Task: estimate the ML-r²SCAN+rVV10 result for the barium copper selenide BaCu₃Se₃ [#223].
Answer: vibrational contribution to the free energy at 50 K 21.2 meV per atom

Task: estimate the ML-DFT-r2SCAN result for BaGeAs₂ [#155].
Answer: vibrational contribution to the free energy at 50 K 23.6 meV per atom

Q: What does ML-DFT-r2SCAN give for Ga₃Si₉B₃₆C [#160]?
A: The vibrational contribution to the free energy at 50 K is 112.0 meV per atom.

Task: estimate the ML-DFT-r2SCAN result for CaGe13 [Fm-3c].
Answer: vibrational contribution to the free energy at 50 K 31.2 meV per atom

Q: What does ML-DFT-r2SCAN give for Mg₉In₁₄GeS₃₂ [#1]?
A: The vibrational contribution to the free energy at 50 K is 38.4 meV per atom.

Q: What does ML-DFT-r2SCAN give for La₃AgGeS₇ [#173]?
A: The vibrational contribution to the free energy at 50 K is 34.2 meV per atom.

Task: estimate the ML-r²SCAN+U result for NaBaCrF6 [P21/c].
Answer: vibrational contribution to the free energy at 50 K 47.9 meV per atom

Task: estimate the ML-DFT-r2SCAN result for anti-post-perovskite V₃PN.
Answer: vibrational contribution to the free energy at 50 K 60.1 meV per atom

Q: What does ML-DFT-r2SCAN give for the calcium vanadium oxide Ca₂V₂O₇ [#12]?
A: The vibrational contribution to the free energy at 50 K is 70.7 meV per atom.

Task: estimate the ML-DFT-r2SCAN result for Fr2NiH6 [Fm-3m].
Answer: vibrational contribution to the free energy at 50 K 138.4 meV per atom

Task: estimate the ML-r²SCAN+rVV10 result for the cobalt niobium sulfide CoNb₂S₆ [#2].
Answer: vibrational contribution to the free energy at 50 K 46.0 meV per atom

Q: What does ML-DFT-r2SCAN give for ScP₃O₉ [#9]?
A: The vibrational contribution to the free energy at 50 K is 99.7 meV per atom.

Task: estimate the ML-DFT-r2SCAN result for Ba₂GaSnI₅Cl₄ [#35].
Answer: vibrational contribution to the free energy at 50 K 16.6 meV per atom

Task: estimate the ML-r²SCAN+rVV10 result for ordered Cs₀.₅K₀.₅H [#225].
Answer: vibrational contribution to the free energy at 50 K 59.2 meV per atom

Q: What does ML-r²SCAN+rVV10 give for SrLaPbTe₂S [#2]?
A: The vibrational contribution to the free energy at 50 K is 17.8 meV per atom.

Q: What does ML-r²SCAN+rVV10 give for intermetallic BiScIn₃ [#139]?
A: The vibrational contribution to the free energy at 50 K is 16.8 meV per atom.

Q: What does ML-DFT-r2SCAN give for MnSc₄AlNb₆O₂₄ [#2]?
A: The vibrational contribution to the free energy at 50 K is 71.9 meV per atom.

Task: estimate the ML-DFT-r2SCAN result for La2O3 [Cmc21].
Answer: vibrational contribution to the free energy at 50 K 46.3 meV per atom

Task: estimate the ML-DFT-r2SCAN result for the magnesium tungsten antimonide MgWSb [#216].
Answer: vibrational contribution to the free energy at 50 K 30.8 meV per atom

Task: estimate the ML-DFT-r2SCAN result for ZrCoSiAs [P4/nmm].
Answer: vibrational contribution to the free energy at 50 K 40.9 meV per atom

Task: estimate the ML-DFT-r2SCAN result for the palladium platinum phosphide Pd₄Pt₃P₂ [#2].
Answer: vibrational contribution to the free energy at 50 K 28.5 meV per atom

Task: estimate the ML-DFT-r2SCAN result for the potassium indium sulfide KIn₅S₈ [#12].
Answer: vibrational contribution to the free energy at 50 K 32.1 meV per atom

Task: estimate the ML-DFT-r2SCAN result for TlLa3S5 [C2/c].
Answer: vibrational contribution to the free energy at 50 K 27.0 meV per atom

Q: What does ML-DFT-r2SCAN give for CaAg2Sn4Ge3F26 [R-3m]?
A: The vibrational contribution to the free energy at 50 K is 45.4 meV per atom.

Task: estimate the ML-DFT-r2SCAN result for intermetallic HfTiPt₃Au₃ [#187].
Answer: vibrational contribution to the free energy at 50 K 20.8 meV per atom

Q: What does ML-DFT-r2SCAN give for the lanthanum silver thorium sulfide La₃AgThS₇ [#173]?
A: The vibrational contribution to the free energy at 50 K is 30.4 meV per atom.

Task: estimate the ML-DFT-r2SCAN result for the yttrium niobium oxide YNbO₄ [#15].
Answer: vibrational contribution to the free energy at 50 K 68.3 meV per atom

Q: What does ML-r²SCAN+U give for the potassium neptunium oxide KNpO₃ [#62]?
A: The vibrational contribution to the free energy at 50 K is 48.2 meV per atom.

Q: What does ML-DFT-r2SCAN give for Ac₂Si₂O₇ [#2]?
A: The vibrational contribution to the free energy at 50 K is 78.4 meV per atom.

Task: estimate the ML-r²SCAN+rVV10 result for Sn₈Te₃SO₄ [#31].
Answer: vibrational contribution to the free energy at 50 K 29.7 meV per atom

Q: What does ML-DFT-r2SCAN give for Ra₂AgTeO₆ [#87]?
A: The vibrational contribution to the free energy at 50 K is 50.4 meV per atom.

Q: What does ML-DFT-r2SCAN give for the sodium yttrium oxide NaYO₂ [#15]?
A: The vibrational contribution to the free energy at 50 K is 53.3 meV per atom.